Surrogate-model predictions

Compound, Method, Remark, Interfacial work of separation [J/m²]
Cmcm Pd3S(110) on P21/c SrNb2O6(010), ML-estimated r²SCAN+rVV10, this method failed a lab check: work of separation, 0.94